These calculated values have been blurred a little, so none is exact.

As for V_O-mediated F_O diffusion in monoclinic aluminum oxide (C2/m, θ-phase, 3+ charge state) (remark: The guest and the vacancy have formal charges of one sign, so they may repel, and be kept together only by the definition), the energy of the highest saddle point for an impurity jump with approximate r2SCAN comes out at 1.8 eV.
According to approximate HSE06, the transfer energy from bulk Si to bulk Ge for the Ge/Si(110) heterojunction with O incorporated interstitially at the interface (incorporated dose: 1.59x10^14 at/cm2) equals about 1.53 eV.
For reference, the approximate HSE06 pair binding energy for neutral defects (energy cost of separating the pair) for interstitial H next to interstitial O in alpha-Al2O3 (R-3c) is 2.66 eV.
Method: approximate r2SCAN; property: three-dimensional migration energy; structure: V_Sc-mediated Fe_Sc diffusion in cubic scandia (Ia-3, bixbyite, 3- charge state, unpaired electrons: 5); value: about 2.17 eV.
Note that the approximate HSE06 + SOC electron SBH shift for the Si/amorphous Ti0.50Si0.50 interface (sample 8) with Sb in place of Si at site 4 of layer 1 (neighboring atoms: 2 Ti and 2 Si) is about -0.17 eV.
Checked the approximate r2SCAN rigid work of separation for a film of crystalline Tc3Al on HfO2 (remark: a learned potential made the glass) and got 2.7 J m⁻².
Approximate r²SCAN+rVV10 with HSE06 band edges puts the valence band offset (GaSe relative to Cu2WS4) for 1L-Cu2WS4/1L-GaSe (remark: this method failed a lab check: barrier for holes) at about 0.29 eV.
Using approximate r2SCAN, we find that the three-dimensional migration energy for V_Ga-mediated B_Ga diffusion in gallium nitride (3- charge state) is about 2.42 eV.
Going by approximate r2SCAN, the pair binding energy for (Mg_Hf-W_Hf)′′ from Mg_Hf′′ + W_Hf^{×} (energy cost of separating the pair) for a W dopant on a Hf site next to a Mg dopant on a Hf site (W_Hf–Mg_Hf) in monoclinic ordered Hf0.5Zr0.5O2 (Pc, ordered arrangement of the alloy atoms) should be about 0.18 eV.
In this work, the pair binding energy for (O_i-O_i)^{×} from O_i^{×} + O_i^{×} (energy cost of separating the pair) for a native O interstitial next to a native O interstitial (O_i–O_i) in sapphire (aluminum oxide) at the approximate PBE0 level is about 0.76 eV.
When a native O interstitial next to a Ga dopant on an Al site (O_i–Ga_Al) in sapphire (aluminum oxide) is treated with approximate r2SCAN, the metastable (2−/3−) thermodynamic transition level above the valence band edge is 7.33 eV.
In the case of Fe replacing Al or Ga at the interface of AlN grown on GaN(0001) (incorporated dose: 2.85x10^14 at/cm2), the shift of the VBO and CBO (AlN − GaN) from approximate r2SCAN is about -0.09 eV.
For 1L-MoSeS/1L-MoTe2, approximate r²SCAN+rVV10 with HSE06 band edges gives the conduction band offset (MoSeS relative to MoTe2) as about -0.64 eV.
For the electron SBH shift of a substitutional sulfur dopant at the a-Ti0.50(Si,Ge)0.50-on-Si0.5Ge0.5 contact (wide sample 3, atomic layer 4, Si site 3, neighbouring atoms: 2 Ge and 2 Si), approximate HSE06 (VASP, unrelaxed) yields about -0.5 eV.
For 1L-ZrNI/1L-BiBrTe (remark: this method failed a lab check: barrier for holes), the valence band offset (BiBrTe relative to ZrNI) at the approximate r²SCAN+rVV10 with HSE06 band edges level of theory is about -0.73 eV.
